# Estimates from a network trained on simulations for materials that may not exist

ML-r2SCAN meta-GGA predicts that Y3Co8Al (space group R3m) (remark: probably metallic, and in good metals electrons carry most of the heat) has a minimum lattice thermal conductivity of 0.741 W/(m K).